Surrogate-model predictions

Compound	Method	Remark	Result
cubic Bi₂Sn₂O₇(110) on top of tetragonal InGaSb₂(100) [zincblende (110)]	ML-estimated r2SCAN+rVV10	-	work per unit area to separate the interface into two free surfaces 0.7 J m⁻²
Ta(110) on a polar orthorhombic hafnia-structured ZrO₂(110) substrate	ML-estimated r2SCAN+rVV10	this method failed a lab check: a work of adhesion's change between two substrates	reversible work per unit area to separate the interface into two free surfaces 2.4 J m⁻²
tetragonal Ga₂Te₅(100) on top of rhombohedral NaLuS₂(0001)	ML-estimated r2SCAN+rVV10	-	work per unit area to separate the interface into two free surfaces 0.4 J m⁻²
hexagonal Zr₅Al₃C(10-11) on top of orthorhombic Ti₆Ge₅(011)	ML-estimated r2SCAN+rVV10	-	work per unit area to separate the interface into two free surfaces 4 J m⁻²
MAX-phase Ti₂AlN(10-10) on top of CrB-type TaB(111)	ML-estimated r2SCAN+rVV10	-	work per unit area to separate the interface into two free surfaces 2.6 J m⁻²
wurtzite-derived Mg₂PN₃(100) on top of rhombohedral NaRhO₂(0001)	ML-estimated r2SCAN+rVV10	-	work per unit area to separate the interface into two free surfaces 1 J m⁻²
cubic SrZrO₃(100) on top of hexagonal MoTe₂(0001)	ML-estimated r2SCAN+rVV10	-	work per unit area to separate the interface into two free surfaces 0.5 J m⁻²
Pb(111) on a LaGaO₃(120) substrate	ML-estimated r2SCAN+rVV10	this method failed a lab check: a work of adhesion's change between two substrates	reversible work per unit area to separate the interface into two free surfaces 0.6 J m⁻²
Y(0001) on a Sc-ended ScB₂(11−21) substrate	ML-estimated r2SCAN+rVV10	this method has passed no lab check, and failed one on pairs that react	reversible work per unit area to separate the interface into two free surfaces 2.1 J m⁻²
hexagonal NbSe₂(0001) on top of tetragonal PbClF(001)	ML-estimated r2SCAN+rVV10	this method failed a lab check: work of separation	work per unit area to separate the interface into two free surfaces 0.2 J m⁻²
V(110) on InTaO4(−111) (wolframite structure)	ML-estimated r2SCAN+rVV10	this method failed a lab check: a work of adhesion's change between two substrates	reversible work per unit area to separate the interface into two free surfaces 3.1 J m⁻²
rhombohedral Pd₂₀Te₇(01-12) on top of perovskite CaSnO₃(001)	ML-estimated r2SCAN+rVV10	this method failed a lab check: work of separation	work per unit area to separate the interface into two free surfaces 1 J m⁻²
tetragonal CrO₂(101) on top of cubic MgAu(110)	ML-estimated r2SCAN+rVV10	-	work per unit area to separate the interface into two free surfaces 2.3 J m⁻²
trigonal Co₂AlSi₂(01-11) on top of cubic NaBr(100)	ML-estimated r2SCAN+rVV10	this method failed a lab check: work of separation	work per unit area to separate the interface into two free surfaces 0.3 J m⁻²
cubic LaSb(100) on top of cubic TaC(100)	ML-estimated r2SCAN+rVV10	-	work per unit area to separate the interface into two free surfaces 1.1 J m⁻²
Ir(111) on ZnO(11−20) (wurtzite structure)	ML-estimated r2SCAN+rVV10	this method failed a lab check: a work of adhesion's change between two substrates	reversible work per unit area to separate the interface into two free surfaces 1.5 J m⁻²
Fd-3m TiW(110) [bcc (110)] on C2/m CuAl(11-2)	ML-estimated r2SCAN+rVV10	-	work per unit area to separate the interface into two free surfaces 3.9 J m⁻²
Cc Cu2SiSe3(010) on Fm-3m Na2S(110)	ML-estimated r2SCAN+rVV10	-	work per unit area to separate the interface into two free surfaces 0.8 J m⁻²
orthorhombic Nb₂C(100) on top of orthorhombic AlTaO₄(010)	ML-estimated r2SCAN+rVV10	this method failed a lab check: work of separation	work per unit area to separate the interface into two free surfaces 2.4 J m⁻²
orthorhombic ZrGe₂(001) on top of α-V₂C(110)	ML-estimated r2SCAN+rVV10	-	work per unit area to separate the interface into two free surfaces 4.1 J m⁻²
P63/mmc Ru(0001) on Cmmm BiTi8O7(010)	ML-estimated r2SCAN+rVV10	-	work per unit area to separate the interface into two free surfaces 3.1 J m⁻²
orthorhombic Pt₂Ge₃(001) on top of orthorhombic Y₃GaO₆(110)	ML-estimated r2SCAN+rVV10	this method failed a lab check: work of separation	work per unit area to separate the interface into two free surfaces 1.2 J m⁻²
bcc Ta(100) on top of hexagonal ZrNi₃(10-11)	ML-estimated r2SCAN+rVV10	-	work per unit area to separate the interface into two free surfaces 5.5 J m⁻²
Be(0001) on a tetragonal zirconia-structured ZrO₂(001) substrate	ML-estimated r2SCAN+rVV10	this method failed a lab check: a work of adhesion's change between two substrates	reversible work per unit area to separate the interface into two free surfaces 1 J m⁻²
MoSi2-type TaNi₂(001) on top of B2 ErMg(111)	ML-estimated r2SCAN+rVV10	-	work per unit area to separate the interface into two free surfaces 3.6 J m⁻²
TaN(10-10) (P-62m) on top of monoclinic TaSe₃(10-1)	ML-estimated r2SCAN+rVV10	-	work per unit area to separate the interface into two free surfaces 1.5 J m⁻²
Pb(111) on a BeAl₂O₄(100) substrate	ML-estimated r2SCAN+rVV10	this method failed a lab check: a work of adhesion's change between two substrates	reversible work per unit area to separate the interface into two free surfaces 0.8 J m⁻²
cubic TiRu(111) on top of orthorhombic SrCaSn(001)	ML-estimated r2SCAN+rVV10	this method failed a lab check: work of separation	work per unit area to separate the interface into two free surfaces 2.2 J m⁻²
orthorhombic SrV₂O₆(001) on top of zinc-blende AlSb(110)	ML-estimated r2SCAN+rVV10	-	work per unit area to separate the interface into two free surfaces 0.6 J m⁻²
La(111) on C-ended W2C(110) (ζ-Fe2N structure)	ML-estimated r2SCAN+rVV10	this method has passed no lab check, and failed one on pairs that react	reversible work per unit area to separate the interface into two free surfaces 3.4 J m⁻²
rhombohedral Bi(0001) on top of cubic Rb₂PtCl₆(111)	ML-estimated r2SCAN+rVV10	this method failed a lab check: work of separation	work per unit area to separate the interface into two free surfaces 0.3 J m⁻²
Zn(0001) on a tetragonal zirconia-structured HfO₂(001) substrate	ML-estimated r2SCAN+rVV10	this method failed a lab check: a work of adhesion's change between two substrates	reversible work per unit area to separate the interface into two free surfaces 0.5 J m⁻²